Neural-network predictions for known or invented materials:

According to ML-r2SCAN+rVV10, the (001) surface of SrMgTiO4 (P4/nmm) has an ionisation energy of 4.50 eV.
According to ML-r2SCAN+rVV10, C₈H₁₄O₁₂Zn (P1̄) has an electron band mass of 5.0 m_0.
According to ML-r2SCAN+rVV10, Rb₃Pu₂ScSi₂TeS₉ (P1̄) has an electron band mass of 25.8 m_0.
At the ML-r2SCAN+rVV10 with HSE06 band edges level, CaCO₃(0001) contacted by CuAl₂(211) (remark: this method failed a lab check) shows an electron barrier height of 2.76 eV.
According to ML-HSE06, PdZrF₆ (R3̄) has an electronic contribution to the dielectric constant of 2.38.
At the ML-r2SCAN level, the (111) surface of Pt3PdSc6 (I4/mmm) shows a surface energy per unit area of 1.33 J/m2.
According to ML-r2SCAN, Bi₂Sb₂Te₃S₃ (Pm) has an electronic part of the relative permittivity at the r²SCAN level of 18.5.
At the ML-r2SCAN level, a (111̄)-oriented Mg₃FeGe₂ surface (Cm) shows a surface energy per unit area of 0.81 J/m2.
According to ML-r2SCAN, the (201) surface of GdCoAl4 (Pmma) has an electron work function of 4.11 eV.
According to ML-r2SCAN, KNaNdTaO₅ (P4/nmm) has a shear modulus G of 41.0 GPa.
According to ML-HSE06, Be₂ZnTe₂S (Cmc2₁) has an electronic contribution to the dielectric constant of 6.39.
At the ML-r2SCAN+U+rVV10 level, Ga₂XeF₁₀ (P1̄) shows a B_0 of 29.1 GPa.
According to ML-r2SCAN+rVV10 with HSE06 band edges, Pnma CaTiO3(010) on P-3m1 BaMg2Sb2(0001), fit 2 has a VBM of the film relative to the substrate of -3.58 eV.
At the ML-r2SCAN+rVV10 with HSE06 band edges level, BaF₂(111) contacted by Bi(011̄2), fit 2 (remark: this method failed a lab check) shows an electron barrier height of 3.64 eV.
At the ML-r2SCAN level, Hf₇TiO₁₆ (Fm3̄m) shows an electronic contribution to the dielectric constant of 5.20.
According to ML-r2SCAN, a (021)-oriented SrAuSn₃ surface (Cmmm) has an electron work function of 3.56 eV.
According to ML-r2SCAN+rVV10, the NiAl(110)/FeB-structured TiB(101) interface (remark: this method failed a lab check) has a W_sep of 3.39 J/m2.
According to ML-r2SCAN, a (100)-oriented TaFeAs surface (F4̄3m) (from the bulk band edges) has an ionisation energy of 4.23 eV.
According to ML-r2SCAN, from the Fermi surface, Ga₄Co₁₀SbAs (Pm3̄m) has a mean plasma energy ħω_p of 3.32 eV.
According to ML-r2SCAN+rVV10, InSe(0001) (P6̄m2) with a LaSn₃(111) overlayer (remark: this method failed a lab check) has a W_sep of 0.43 J/m2.
According to ML-r2SCAN, amorphous Si63Al33Ca4 oxynitride with 40% N (remark: a learned potential made the glass) has a static relative permittivity ε_r of 7.5.
According to ML-r2SCAN+U, NiMnO₂F₂ (Cmmm) (remark: without LO-TO splitting) has a maximum zone-center phonon frequency (no LO-TO splitting) of 730 1/cm.
According to ML-r2SCAN+rVV10, CdTe(111)B with a Li₂CN₂(100) overlayer (remark: this method failed a lab check) has a W_sep of 0.45 J/m2.
At the ML-r2SCAN level, VRhSi (P2₁/m) shows a plasma energy ħω_p of 1.93 eV.